A fitted model's guesses for materials that may not exist (not calculations):

monolayer Bi2Te3 on Ru(10-10) by ML-r²SCAN+rVV10 => ideal work of separation (unrelaxed) 3.34 J/m2
NiSi2 (111)–monolayer GeS interface by ML-r²SCAN+rVV10 => ideal work of separation (unrelaxed) 1.08 J/m2
Ir (100)–monolayer GaS interface by ML-r²SCAN+rVV10 => ideal work of separation (unrelaxed) 1.44 J/m2
monolayer InSe on Ir(110) by ML-r²SCAN+rVV10 => ideal work of separation (unrelaxed) 2.06 J/m2
VSe2–monolayer MoTe2 interface by ML-r²SCAN+rVV10 => ideal work of separation (unrelaxed) 0.34 J/m2
NbC (100)–monolayer MoSi2N4 interface by ML-r²SCAN+rVV10 => ideal work of separation (unrelaxed) 0.46 J/m2
ZrSiS–monolayer SnS interface by ML-r²SCAN+rVV10 => ideal work of separation (unrelaxed) 0.35 J/m2
monolayer ZrSe3 on Al(111) by ML-r²SCAN+rVV10 => ideal work of separation (unrelaxed) 0.98 J/m2
PdBi2–monolayer GeSe interface by ML-r²SCAN+rVV10 => ideal work of separation (unrelaxed) 0.45 J/m2
Ti2CCl2–monolayer GaSe interface by ML-r²SCAN+rVV10 => ideal work of separation (unrelaxed) 0.23 J/m2
HfTe2–monolayer antimonene interface by ML-r²SCAN+rVV10 => ideal work of separation (unrelaxed) 0.22 J/m2
ZrN (100)–monolayer phosphorene interface by ML-r²SCAN+rVV10 => ideal work of separation (unrelaxed) 1.40 J/m2
Pd (110)–monolayer BiOI interface by ML-r²SCAN+rVV10 => ideal work of separation (unrelaxed) 1.08 J/m2
TaN (100)–monolayer BiOCl interface by ML-r²SCAN+rVV10 => ideal work of separation (unrelaxed) 1.20 J/m2
ZrC (100)–monolayer MoSi2N4 interface by ML-r²SCAN+rVV10 => ideal work of separation (unrelaxed) 0.39 J/m2
Sc (0001)–monolayer PtS2 interface by ML-r²SCAN+rVV10 => ideal work of separation (unrelaxed) 5.45 J/m2
monolayer GaS on Ti(0001) by ML-r²SCAN+rVV10 => ideal work of separation (unrelaxed) 5.99 J/m2
Mg (10-10)–monolayer α-In2Se3 (tetrahedral In down) interface by ML-r²SCAN+rVV10 => ideal work of separation (unrelaxed) 1.10 J/m2
monolayer WSSe (S side down) on Pd(100) by ML-r²SCAN+rVV10 => ideal work of separation (unrelaxed) 1.50 J/m2
Td-WTe2–monolayer SnS interface by ML-r²SCAN+rVV10 => ideal work of separation (unrelaxed) 0.32 J/m2
Zn (0001)–monolayer MoSe2 interface by ML-r²SCAN+rVV10 => ideal work of separation (unrelaxed) 0.46 J/m2
Nb (110)–monolayer MoTe2 interface by ML-r²SCAN+rVV10 => ideal work of separation (unrelaxed) 1.54 J/m2
Ti3C2Cl2–monolayer SnO interface by ML-r²SCAN+rVV10 => ideal work of separation (unrelaxed) 0.19 J/m2
PdBi2–monolayer phosphorene interface by ML-r²SCAN+rVV10 => ideal work of separation (unrelaxed) 0.42 J/m2
Al (111)–monolayer WSSe (S side down) interface by ML-r²SCAN+rVV10 => ideal work of separation (unrelaxed) 0.39 J/m2
Ag (110)–monolayer ZrNCl interface by ML-r²SCAN+rVV10 => ideal work of separation (unrelaxed) 0.47 J/m2
monolayer BiOI on Cd(10-10) by ML-r²SCAN+rVV10 => ideal work of separation (unrelaxed) 0.30 J/m2
Ta2Se–monolayer InSe interface by ML-r²SCAN+rVV10 => ideal work of separation (unrelaxed) 0.30 J/m2
monolayer MoS2 on Pd(100) by ML-r²SCAN+rVV10 => ideal work of separation (unrelaxed) 1.66 J/m2
Sn (100)–monolayer BiOCl interface by ML-r²SCAN+rVV10 => ideal work of separation (unrelaxed) 0.27 J/m2
Ru (10-10)–monolayer PtSe2 interface by ML-r²SCAN+rVV10 => ideal work of separation (unrelaxed) 2.58 J/m2
Pb (111)–monolayer HfS2 interface by ML-r²SCAN+rVV10 => ideal work of separation (unrelaxed) 0.48 J/m2